Surrogate-model predictions

[ML-estimated r2SCAN+rVV10] P4/nmm ZrSiSe(001) on P-43m Cu3VSe4(100) (remark: this method failed a lab check: work of separation): separation work = 0.5 J m-2
[ML-estimated r2SCAN+rVV10] film of β-Mn-type Mo₃Al₂C(100) on orthorhombic Ba₂ZnAs₂(010) (remark: this method failed a lab check: work of separation): separation work = 1.8 J m-2
[ML-estimated r2SCAN+rVV10] film of monoclinic MgMoO₄(010) on tetragonal Sr₄P₂O(001): separation work = 0.5 J m-2
[ML-estimated r2SCAN+rVV10] film of trigonal Sc₂C(011̄1) on tetragonal Ni₂B(211): separation work = 3.7 J m-2
[ML-estimated r2SCAN+rVV10] AgMg(110) in contact with MgTiO₃(101̄4) (remark: this method failed a lab check: a work of adhesion's change between two substrates): ideal work of separation (W_sep) = 0.8 J m-2
[ML-estimated r2SCAN+rVV10] Fm-3m CaF2(110) on I4/mmm Ba2SnO4(001): separation work = 0.5 J m-2
[ML-estimated r2SCAN+rVV10] film of rock-salt NiO(100) on cubic Li₂AgSb(100): separation work = 1 J m-2
[ML-estimated r2SCAN+rVV10] film of hexagonal BaNiO₃(112̄0) on NaCl-type KI(100): separation work = 0.6 J m-2
[ML-estimated r2SCAN+rVV10] P-3m1 Ag2BaS2(0001) on R-3m Ca2PI(0001): separation work = 0.3 J m-2
[ML-estimated r2SCAN+rVV10] film of cubic ZrRh₃(111) on monoclinic NiPS₃(001) (remark: this method failed a lab check: work of separation): separation work = 1.8 J m-2
[ML-estimated r2SCAN+rVV10] film of MgCu2-type HfMo₂(100) on tetragonal SrO₂(001) (remark: this method failed a lab check: work of separation): separation work = 4.8 J m-2
[ML-estimated r2SCAN+rVV10] film of CsCl-type TiTc(100) on cubic LaPt₂(110): separation work = 3.7 J m-2
[ML-estimated r2SCAN+rVV10] P63/mmc Zr(10-10) on Cmcm MgTi2O5(110) (remark: this method failed a lab check: work of separation): separation work = 2.8 J m-2
[ML-estimated r2SCAN+rVV10] film of B2 PrHg(110) on orthorhombic GdScO₃(100) (remark: this method failed a lab check: work of separation): separation work = 1.6 J m-2
[ML-estimated r2SCAN+rVV10] film of ζ-Fe2N-type V₂C(010) on cubic PtAl(110): separation work = 3.9 J m-2
[ML-estimated r2SCAN+rVV10] I4/mcm W2B(101) on P63/mmc Ta2AlC(0001): separation work = 6 J m-2
[ML-estimated r2SCAN+rVV10] film of cubic TiW(100) [bcc (100)] on rhombohedral NaRhO₂(101̄4) (remark: this method failed a lab check: work of separation): separation work = 4.4 J m-2
[ML-estimated r2SCAN+rVV10] P42/mnm IrO2(100) on P63/mmc Zn(0001): separation work = 2.4 J m-2
[ML-estimated r2SCAN+rVV10] C2/m Ni3Sn4(100) on P-3m1 Pr2O3(0001) (remark: this method failed a lab check: work of separation): separation work = 1.4 J m-2
[ML-estimated r2SCAN+rVV10] film of face-centered cubic Rh(100) on body-centered cubic Li(100): separation work = 3.3 J m-2
[ML-estimated r2SCAN+rVV10] I41/amd Sn(101) on R-3m SrNiF6(11-20) (remark: this method failed a lab check: work of separation): separation work = 1.9 J m-2
[ML-estimated r2SCAN+rVV10] film of MgCu2-type ZrW₂(110) on hexagonal Tb(0001): separation work = 3.8 J m-2
[ML-estimated r2SCAN+rVV10] film of tetragonal TiAlN₂(110) [rock salt (100)] on cubic InP(100) (remark: this method failed a lab check: work of separation): separation work = 1.2 J m-2
[ML-estimated r2SCAN+rVV10] film of Pu2C3-type Y₂C₃(110) on tetragonal Zr₃GeO₈(101) (remark: this method failed a lab check: work of separation): separation work = 2.4 J m-2